# Learned estimates of DFT results (not first-principles results)

Crystal & Symmetry & Theory & Remark & Result \\
\hline
Ca$_{4}$Zn$_{2}$Pt$_{3}$Au$_{3}$ & #156 & ML-r²SCAN & - & formation enthalpy -0.8 eV per atom \\
AlSn$_{3}$ & #229 & ML-r2SCAN+rVV10 & - & rigidity modulus 11 GPa \\
CsK$_{2}$RbIClF$_{2}$ & #49 & ML-HSE & - & predicted VBM–CBM gap 5.4 eV \\
interface of KNbO$_{3}$ with Sr$_{0.5}$Pb$_{0.5}$Sn$_{0.25}$Ti$_{0.75}$O$_{3}$, (001) orientation, at the in-plane lattice constant of La$_{0.5}$Bi$_{0.5}$Al$_{0.25}$In$_{0.75}$O$_{3}$ & - & an ML model of a dielectric-dependent hybrid with spin–orbit coupling & this method failed a lab check & CBM of the second layer relative to the first layer 0.6 eV \\
YMnNi2 & R-3m & ML-GGA-PBEsol & - & rigidity modulus 50 GPa \\
YRh$_{5}$ on c-BN(110) & - & ML-r²SCAN & - & interfacial energy 2.9 J m⁻² \\
a-Y$_{16.1}$Zr$_{12.7}$Al$_{8.6}$O$_{62.5}$ & - & ML-r2SCAN+rVV10 & a learned potential made the glass & Young's modulus E 128 GPa \\
Ba$_{2}$CuAu$_{3}$Ge$_{4}$ & #115 & ML-r²SCAN & - & rigidity modulus 30 GPa \\